Estimates, from a fitted model

compound | ML-estimated band gap [eV]
NaInS₀.₇Se₁.₃ | 2.57
Sr₀.₇₉Eu₀.₂₁Te | 2.48
Sr₂Ru₀.₂₅Sb₀.₇₅O₄ | 1.96
Y2Se3 | 2.22
Cr₂Sb₄Se₅Cl₈ | 1.48
Sr₁.₉₈Ba₀.₀₂BiInO₆ | 2.55
As₄Ge₃ | 0.82
Bi1.68Sb0.32YO4Cl | 2.28